Surrogate-model predictions

ML-predicted r2SCAN+rVV10 gives a LiZn(100) [Fd-3m]/FeSi(100) [P2_13] stack (remark: this method failed a lab check: work of separation) a work of separation (WoS) of 2.94 J/m².
ML-predicted r2SCAN+rVV10 gives a Ta2C(01-11) [P-3m1]/AgScSe2(10-12) [P-3m1] stack (remark: this method failed a lab check: work of separation) a work of separation (WoS) of 1.77 J/m².
ML-predicted r2SCAN+rVV10 gives a DyH2(110) [Fm-3m]/Pd7Se4(010) [P2_12_12] stack a work of separation (WoS) of 2.66 J/m².
ML-predicted r2SCAN+rVV10 gives Fddd TiSi2(010) on Pm-3m RuAl(110) a work of separation (WoS) of 3.85 J/m².